Surrogate-model predictions

Calculations on a complex of La at the In position and Sn at the In position in bixbyite indium oxide in No. 206 with ML-hybrid DFT (HSE06) yield a binding energy (positive if bound) for neutral defects of 0.07 eV.
With surrogate hybrid DFT (HSE06), we obtain for a complex of B at the Zn position and an O-site vacancy in wurtzite zinc oxide in No. 186 a binding energy (positive if bound) for (B_Zn–V_O)• formed from B_Zn• + V_O× of -0.21 eV.
With ML-DFT (r2SCAN), we obtain for Te migration by the vacancy mechanism in ZrO2 in P21/c (monoclinic, on O's site, paired with a vacancy of O, charge 0) a migration barrier of 3.05 eV.
With surrogate hybrid DFT (HSE06), we obtain for a complex of Mg at the Si position and vanadium in an interstitial position in alpha-quartz silica (remark: shallow levels aren't counted) a (+1/0) thermodynamic transition level above the valence band edge of 3.41 eV.
Calculations on a complex of As at the P position and a P-site vacancy in cubic indium phosphide in No. 216 with ML-predicted hybrid DFT (HSE06) yield a binding energy (positive if bound) for (As_P–V_P)• formed from As_P× + V_P• of 0.19 eV.
With ML-hybrid DFT (HSE06), we obtain for Ca on Sc's site next to a vacancy of O in cubic Sc2O3 in Ia-3 a binding energy (positive if bound) for (Ca_Sc–V_O)× formed from Ca_Sc′ + V_O• of 0.45 eV.
With ML-predicted hybrid DFT (HSE06), we obtain for a complex of substitutional Pd and Cr in an interstitial position in diamond cubic silicon in No. 227 (remark: shallow levels aren't counted) a (+1/0) thermodynamic transition level above the valence band edge of 0.36 eV.
With ML-predicted hybrid DFT (HSE06), we obtain for V_N-mediated C_N diffusion in β-silicon nitride in No. 176 (q = +2) a migration barrier of 4 eV.
With ML-predicted hybrid DFT (HSE06), we obtain for a complex of C at the O position and Y at the Ge position in rutile germanium dioxide in No. 136 (remark: shallow levels aren't counted) a (+5/+3) thermodynamic transition level above the valence band edge of 1.4 eV.
With surrogate hybrid DFT (HSE06), we obtain for La on Hf's site next to Mn on Zr's site in HfZrO4 in Pc (an ordered alloy) a binding energy (positive if bound) for (La_Hf–Mn_Zr)•• formed from La_Hf• + Mn_Zr• of 0.68 eV.
Calculations on a complex of Lu at the Be position and Ni at the Be position in wurtzite beryllium oxide in No. 186 with surrogate hybrid DFT (HSE06) yield a binding energy (positive if bound) for neutral defects of 3.25 eV.
With ML-hybrid DFT (HSE06), we obtain for La on Hf's site next to a vacancy of Hf in monoclinic HfO2 in P21/c a binding energy (positive if bound) for neutral defects of 1.35 eV.
Calculations on a complex of Cl at the C position and Cu in an interstitial position in 4H-silicon carbide in No. 186 with surrogate hybrid DFT (HSE06) (remark: shallow levels aren't counted) yield an acceptor ionization energy (0/−1) of 3.07 eV.
Calculations on a complex of C at the O position and K in an interstitial position in beta-gallium oxide in No. 12 with ML-hybrid DFT (HSE06) (remark: shallow levels aren't counted) yield a (+5/+3) thermodynamic transition level above the valence band edge of 1.87 eV.
With surrogate hybrid DFT (HSE06), we obtain for Ca on Zn's site next to W on Zn's site in ZnTe in F-43m (remark: shallow levels aren't counted) a donor ionization energy (+1/0) of 1.32 eV.
Calculations on a complex of Na at the Ga position and Cl in an interstitial position in zincblende gallium arsenide in No. 216 with ML-estimated hybrid DFT (HSE06) yield a binding energy (positive if bound) for (Na_Ga–Clᵢ)′′ formed from Na_Ga′′ + Clᵢ× of 0.6 eV.
Calculations on a complex of substitutional P and substitutional vanadium in cubic diamond (carbon) with surrogate hybrid DFT (HSE06) (remark: shallow levels aren't counted) yield an acceptor ionization energy (0/−1) of 5.13 eV.
Calculations on a complex of Y at the Ca position and Li in an interstitial position in fluorite calcium fluoride with estimated hybrid DFT (HSE06) yield a binding energy (positive if bound) for neutral defects of 1.45 eV.
Calculations on a complex of Al at the La position and Re at the La position in A-type lanthanum oxide with ML-hybrid DFT (HSE06) yield a binding energy (positive if bound) for (Al_La–Re_La)• formed from Al_La× + Re_La• of 0.32 eV.
Calculations on Re diffusing interstitially in zircon-type ZrSiO₄ in No. 141 (q = +3) with ML-predicted DFT (r2SCAN) yield a migration barrier of 1.16 eV.
Calculations on a complex of K in an interstitial position and a native N interstitial in wurtzite aluminum nitride in No. 186 with ML-estimated hybrid DFT (HSE06) (remark: shallow levels aren't counted) yield a (+2/+1) thermodynamic transition level above the valence band edge of 1.29 eV.
With surrogate DFT (r2SCAN), we obtain for B diffusing interstitially in bcc niobium in No. 229 a migration barrier of 0.92 eV.
With ML-estimated hybrid DFT (HSE06), we obtain for Cd on Sn's site next to Y on Sn's site in alpha-SnO in P4/nmm a binding energy (positive if bound) for (Cd_Sn–Y_Sn)′ formed from Cd_Sn′′ + Y_Sn• of 0.56 eV.
With estimated hybrid DFT (HSE06), we obtain for a complex of Ga at the S position and N at the S position in zincblende zinc sulfide in No. 216 (remark: shallow levels aren't counted) a (+2/0) thermodynamic transition level above the valence band edge of 0.87 eV.